Estimates for ideal, clean interfaces

estimated r2SCAN+rVV10 gives a P63/mmc Ti2GaC (0001)/P21212 Pd7Se4 (110) junction a work of separation W_sep of 4.4 J m⁻². estimated r2SCAN+rVV10 predicts that an I4/mmm MoSi2 (101)/Ibam SiSe2 (010) junction (remark: this method failed a lab check: work of separation) has a work of separation W_sep of 0.4 J m⁻². estimated r2SCAN+rVV10 gives a F-43m CdSe (110)/Fm-3m KCl (100) junction a work of separation W_sep of 0.2 J m⁻². estimated r2SCAN+rVV10 predicts that P21/c ZrO2(111) on P63mc KSnAs(10-10) has a work of separation W_sep of 0.7 J m⁻². estimated r2SCAN+rVV10 predicts that a Pnma SrCO3 (001)/R-3m RbHoSe2 (10-14) junction has a work of separation W_sep of 0.5 J m⁻². estimated r2SCAN+rVV10 predicts that a Pnma SrZrO3 (001)/Pnma SrSnO3 (001) junction has a work of separation W_sep of 3.3 J m⁻². estimated r2SCAN+rVV10 predicts that a Pnma Co2Si (101)/P63/mmc PdTe (0001) junction has a work of separation W_sep of 3.3 J m⁻². estimated r2SCAN+rVV10 gives a Fm-3m ErSb (100)/I-42m Zr3GeO8 (001) junction (remark: this method failed a lab check: work of separation) a work of separation W_sep of 1.1 J m⁻². estimated r2SCAN+rVV10 gives a Pm-3m ScPt3 (100)/I-4 Ni3P (110) junction a work of separation W_sep of 3.2 J m⁻². estimated r2SCAN+rVV10 predicts that a P42/mnm CrO2 (100)/I-42m Cu2CdGeTe4 (110) junction (remark: this method failed a lab check: work of separation) has a work of separation W_sep of 1 J m⁻². estimated r2SCAN+rVV10 gives a P63/m Nb3Te4 (10-10)/R-3m Bi3Se4 (0001) junction a work of separation W_sep of 1.1 J m⁻². estimated r2SCAN+rVV10 gives a Fm-3m Li2S (111)/P4/nmm BaZrN2 (001) junction a work of separation W_sep of 0.7 J m⁻². estimated r2SCAN+rVV10 gives Cmcm TiSi2(010) on I-42m Cu2ZnGeSe4(103) (remark: this method failed a lab check: work of separation) a work of separation W_sep of 1.7 J m⁻². estimated r2SCAN+rVV10 predicts that a Fm-3m ThSe (100)/R-3 MnTiO3 (01-12) junction (remark: this method failed a lab check: work of separation) has a work of separation W_sep of 1.5 J m⁻². estimated r2SCAN+rVV10 predicts that an I41/a HfGeO4 (001)/P42/mnm SnO2 (100) junction has a work of separation W_sep of 0.7 J m⁻². estimated r2SCAN+rVV10 predicts that Pnma TcP3(100) on Pmc21 AlGaN2(010) [wurtzite (10-10)] has a work of separation W_sep of 2.5 J m⁻². estimated r2SCAN+rVV10 gives a Cmcm NiB (010)/Im-3m Mo (100) junction a work of separation W_sep of 3.9 J m⁻². estimated r2SCAN+rVV10 predicts that a R-3m B6P (0001)/Pnma SrCO3 (001) junction has a work of separation W_sep of 0.8 J m⁻². estimated r2SCAN+rVV10 predicts that Zn (0001) on B-terminated aluminium diboride-type TiB2 (0001) (remark: this method has passed no lab check, and failed one on pairs that react) has a work of separation W_sep of 2.5 J m⁻². estimated r2SCAN+rVV10 predicts that Fm-3m Ag(100) on I4/mcm Ta2B(001) has a work of separation W_sep of 3.3 J m⁻². estimated r2SCAN+rVV10 gives P213 RhSi(100) on P42/mnm ZnF2(101) (remark: this method failed a lab check: work of separation) a work of separation W_sep of 0.6 J m⁻². estimated r2SCAN+rVV10 predicts that Imm2 Cu2GeTe3(101) on P63/mmc Li3P(0001) (remark: this method failed a lab check: work of separation) has a work of separation W_sep of 1.2 J m⁻². estimated r2SCAN+rVV10 gives Fm-3m ThP(100) on P63/mmc Hf(10-10) a work of separation W_sep of 2.5 J m⁻². estimated r2SCAN+rVV10 gives a Fm-3m BaTe (100)/P63mc AlN (10-10) junction a work of separation W_sep of 1.4 J m⁻². estimated r2SCAN+rVV10 gives a Fd-3m Si (100)/R3m MoS2 (0001) junction a work of separation W_sep of 0.6 J m⁻². estimated r2SCAN+rVV10 gives Im-3m W(100) on P63/mmc Co(10-11) a work of separation W_sep of 5 J m⁻². estimated r2SCAN+rVV10 predicts that Pbam Pb3O4(110) on P3121 BiPO4(0001) has a work of separation W_sep of 0.6 J m⁻². estimated r2SCAN+rVV10 gives a Pna21 BeSiN2 (100)/R-3 CaSnO3 (0001) junction a work of separation W_sep of 2.2 J m⁻². estimated r2SCAN+rVV10 gives a Pnma ZrPtGe (001)/I4/mmm HfH2 (101) junction a work of separation W_sep of 2.6 J m⁻². estimated r2SCAN+rVV10 gives P4/mmm MnIr(101) on P-3m1 CaMg2Sb2(0001) (remark: this method failed a lab check: work of separation) a work of separation W_sep of 1.8 J m⁻². estimated r2SCAN+rVV10 predicts that Im-3m W(110) on Fd-3m MgCu2(111) has a work of separation W_sep of 4 J m⁻². estimated r2SCAN+rVV10 gives a Fm-3m Ir (110)/Pa-3 PdSb2 (110) junction a work of separation W_sep of 3.5 J m⁻².